Provenance: each value below was estimated by a machine-learned model emulating the named method, and none was calculated or measured. Some random noise has been added.

For a system consisting of substitutional Co in the first coordination shell of a vacant Ge site in germanium, the surrogate HSE06 binding energy (separated minus paired, all defects neutral) is about 1.1 eV.
Going by surrogate HSE06, the binding energy (cost of moving the two defects far apart, all species neutral) for a single Nb interstitial and substitutional Pd on the Si site in adjacent positions in the SiGe lattice should be about 2.1 eV.
The surrogate HSE06 prediction for the interstitial binding energy (relative to the existing neutral cluster and a distant neutral interstitial, positive if bound) of the defect in Ge made by adding a single O interstitial to the Be4V complex is 3.9 eV.
Within the surrogate HSE06 approximation, the incremental binding energy (separate cluster and interstitial minus the combined complex, all neutral) for the Mo_i defect trapped by the vacancy-dopant cluster InV in Si (Fd-3m) takes the value 2.1 eV.
For the neutral-state binding energy for silicon with Zn on the Si sublattice sitting right next to a single S atom replacing Si, the surrogate HSE06 value is 2.8 eV.
With exchange and correlation described by surrogate HSE06, the total cluster binding energy for a cluster of one Sn and two S substituted next to a vacancy in germanium (remark: all defects neutral) is 4.79 eV.
The surrogate HSE06 result for the binding energy of the added interstitial of a monovacancy with four Te substituted in its first shell in Si (Fd-3m) with the Na interstitial attached (remark: all defects neutral) is about 0.48 eV.
The surrogate HSE06 data give the defect-pair binding energy (all species neutral, positive for attraction) for Ni at an interstitial site directly beside a single Na atom replacing Si in SiGe, ordered as zinc blende (the real alloy is random) as 1.91 eV.
System: a pair of adjacent defects in SiGe (F-43m) comprising a single Se atom replacing Ge and a single Zr atom replacing Si; functional: surrogate HSE06; pair binding energy (neutral charge states, negative if unbound): 1.1 eV.
In the case of the nearest-neighbour pair of one Co atom in an interstitial position and the Pd_Ge substitutional defect in SiGe, the defect binding energy (pair and separate parts all uncharged, positive means bound) from surrogate HSE06 is about 1.8 eV.
The predicted defect binding energy (pair and separate parts all uncharged, positive means bound) for substitutional Sn on the Si site as a nearest neighbour of the Be_Ge substitutional defect in SiGe, ordered as zinc blende (the real alloy is random), using surrogate HSE06, is 0.4 eV.
For the nearest-neighbour pair of one Ga atom in place of a host Si atom and the Au_Si substitutional defect in Si (Fd-3m), the neutral complex binding energy expected from surrogate HSE06 is about 0.6 eV.
For reference, the surrogate HSE06 sequential binding energy (energy with which the preformed neutral cluster holds one further neutral interstitial) for the complex formed when a single Ni interstitial joins a vacant site bordered by one B in substitutional positions in germanium is about 3.04 eV.
When germanium containing a single Zr interstitial attached to the As3V cluster (remark: all defects neutral) is treated with surrogate HSE06, the interstitial-to-cluster binding energy is about 1.9 eV.
For the vacancy-centred Sn3V cluster in germanium, the total binding energy (neutral cluster relative to all its separate neutral parts, positive if bound) expected from surrogate HSE06 is about 1.63 eV.
Density functional theory with surrogate HSE06 puts the binding energy for the first-neighbour pair formed by Ag at an interstitial site and substitutional As on the Si site in Si (Fd-3m) (remark: all defects neutral) at 0.2 eV.
Surrogate HSE06 | a monovacancy with three Bi substituted in its first shell in Si (Fd-3m) | total association energy (energy released when the vacancy and all dopants come together, all species neutral) | 5.65 eV
The surrogate HSE06 functional places the defect binding energy (pair and separate parts all uncharged, positive means bound) for the first-neighbour pair formed by Mo at a site normally held by Ge and substitutional Zr on the Ge site in germanium at about 1.7 eV.
